Values estimated by a neural network (not calculations):

When Sr6FeB6RhO18 [No. 166] is calculated with ML-r2SCANh, the static dielectric constant κ is 10.5.

When a neutral Mg vacancy (V_Mg) in Sr6Mg12Ga2Si3O27 [No. 3] (Mg-rich regime) is calculated with ML-r2SCAN meta-GGA, the ΔEf is 7.91 eV.